Values estimated by a neural network (not first-principles results):

## Pt3Sn(111) on top of HfSiO4(100)
ML-r2SCAN+rVV10 with HSE06 band edges results
Φ_Bn: 3.18 eV

## tetragonal ordered AuGe0.5Si0.5 (space group P4/mmm, No. 123), neutral vacant Au site (Va(Au)), Au-rich
ML-DFT (r2SCAN) results
formation enthalpy: 0.44 eV